{"formula": "a-FeNbB (atomic ratio Fe:Nb:B = 66:3:31)", "xc": "ML-r2SCAN", "remark": "a learned potential made the glass", "mass density ρ_m [g cm⁻³]": 7.20}
{"formula": "Mg7CdZn4O12", "sg": "P3m1", "case": "O vacancy", "xc": "ML-r2SCAN+rVV10 with HSE06 band edges", "remark": "further charges may be stable", "(0/1−) level relative to the valence band maximum [eV]": 3.67}
{"formula": "Fe1 O6 Sn2 Zn1", "sg": "P1", "xc": "ML-HSE06", "ε_inf": 4.11}
{"formula": "Y₃Au₂/In₂AsP(110)", "xc": "ML-r2SCAN", "γ_int [J/m²]": -1.57}
{"formula": "amorphous Al45Si37Zr12Hf6 oxynitride with 41% N", "xc": "ML-r2SCAN with HSE06's shift", "remark": "a learned potential made the glass; this method failed a lab check", "estimated optical band gap (Tauc) [eV]": 4.00}
{"formula": "Fe(110)/SrF₂(110) (fluorite structure)", "xc": "ML-r2SCAN+rVV10 with HSE06 band edges", "Φ_Bn [eV]": 3.24}
{"formula": "amorphous Al41Ca36Si23 oxide", "xc": "ML-r2SCAN", "remark": "a learned potential made the glass", "static relative permittivity ε_r": 8.8}
{"formula": "CuAu₃(111)/BaO(100) junction", "xc": "ML-r2SCAN+rVV10", "remark": "this method failed a lab check", "ideal work of separation (W_sep) [J/m²]": 0.78}
{"formula": "a-HfO₂ covered by crystalline TaTiN₂, with 2 O/nm² at the interface", "xc": "ML-r2SCAN", "remark": "a learned potential made the glass", "unrelaxed work of separation [J/m²]": 3.55}
{"formula": "B4 H1 N5 Na2(101) surface", "sg": "Pnma", "xc": "ML-r2SCAN", "IP [eV]": 4.01}
{"formula": "Y3CTe", "sg": "Cmcm", "xc": "ML-r2SCAN+rVV10", "incompressibility [GPa]": 77}
{"formula": "ZnS", "sg": "P3221", "case": "Zn migration by the vacancy mechanism, charge: 2, path: the easiest", "xc": "ML-r2SCAN+rVV10 on a learned potential's paths", "E_m [eV]": 0.79}
{"formula": "YC2 on AlGaAs2(110)", "xc": "ML-r2SCAN with HSE06 band edges", "remark": "this method failed a lab check", "Φ_Bn [eV]": 0.73}
{"formula": "Br2 Ni1 Pt1 Se2", "sg": "R3̄m", "xc": "ML-r2SCAN+rVV10", "incompressibility [GPa]": 35.6}
{"formula": "a-ZrO₂ covered by largely disordered CuSr", "xc": "ML-r2SCAN", "remark": "a learned potential made the glass; this method failed a lab check", "metal gate effective work function [eV]": 3.52}
{"formula": "Sr2YMn3Cu3BiO14", "sg": "C2/c", "case": "(110) surface", "xc": "ML-r2SCAN", "IP [eV]": 4.97}
{"formula": "amorphous Si52Al36Sc7Ta5 oxynitride with 30% N", "xc": "an ML model of a learned potential", "ρ_mass [g cm⁻³]": 3.13}
{"formula": "NbPd₃/Si(111)", "xc": "ML-r2SCAN", "γ_int [J/m²]": -0.25}
{"formula": "Ba2 Bi1 Rh4 Sb3", "sg": "P4̄", "xc": "ML-r2SCAN", "incompressibility [GPa]": 90}
{"formula": "Cd1 F15 Mg2 Nb1 Tl4", "sg": "P3̄m1", "xc": "ML-r2SCAN", "formation energy [eV atom⁻¹]": -2.92}
{"formula": "AlB11C3N10", "sg": "Aem2", "case": "B vacancy", "xc": "ML-r2SCAN with HSE06 band edges", "remark": "further charges may be stable", "(0/1−) level relative to the valence band maximum [eV]": 1.17}
{"formula": "melt-quenched amorphous Si–La–P–O (32.39 at.% Si, 0.67 at.% La, 0.33 at.% P and 66.61 at.% O)", "xc": "ML-r2SCAN with HSE06's shift", "remark": "a learned potential made the glass; this method failed a lab check", "estimated optical band gap (Tauc) [eV]": 7.44}
{"formula": "Sr2P2Se6", "sg": "R-3", "xc": "ML-r2SCAN and r2SCAN+rVV10", "static dielectric constant": 8.5}
{"formula": "Ba1 O7 W2", "sg": "P3̄1c", "xc": "ML-r2SCAN", "isotropic average of the lattice thermal conductivity tensor at 300 K without isotopic disorder (phonon Boltzmann equation, r2SCAN meta-GGA) [W/m-K]": 2.03}
{"formula": "bilayer OsTaS4", "xc": "ML-r2SCAN+rVV10", "remark": "this method failed a lab check", "work of adhesion (W_ad) [J/m²]": 0.360}
{"formula": "Be2 Ge3 O8", "sg": "Pmn2₁", "case": "one oxygen and one germanium atom with their lattice sites swapped, charge: 0", "xc": "ML-r2SCAN", "E_f (close antisite pair) [eV]": 11.39}
{"formula": "BiOCl(001)/TeO₃(112̄0) junction", "xc": "ML-r2SCAN+rVV10", "remark": "this method failed a lab check", "ideal work of separation (W_sep) [J/m²]": 0.52}
{"formula": "Na1 Nb1 O3", "sg": "P2/c", "xc": "ML-r2SCAN", "remark": "without LO-TO splitting", "highest phonon wavenumber at q = 0 (without LO–TO splitting) [cm^-1]": 877}
{"formula": "BeO", "sg": "P63mc", "case": "interstitial N", "xc": "an ML model of the study of a defect (r2SCAN, against HSE06's band edges)", "remark": "further charges may be stable", "energy of formation of the defect with the Fermi energy at the gap centre, in the growth limit that favours it [eV]": 7.59}
{"formula": "CaPtF₆(101̄1)/SnO₂(100) interface", "xc": "ML-r2SCAN+rVV10 with HSE06 band edges", "valence-band offset (film minus the substrate) [eV]": 0.04}
{"formula": "C1 Ca1 N2", "sg": "R3̄m", "case": "V_{N} defect", "xc": "ML-DD-RSH-CAM", "remark": "further charges may be stable", "(1+/0) level relative to the valence band maximum [eV]": 5.02}
{"formula": "Ag1 In1 P2 Se6", "sg": "P3̄1c", "case": "V_{In}× defect, in the indium-rich limit", "xc": "ML-r2SCAN+rVV10", "formation energy E_f [eV]": 3.25}